Compound; Method; Remark; Young's modulus [GPa]
amorphous Hf83S17 oxide; ML-r2SCAN+rVV10; a learned potential made the glass; 123
glassy S-Zn-Te (38 at.% Zn and 10 at.% Te, balance S); ML-r2SCAN+rVV10; a learned potential made the glass; 37.8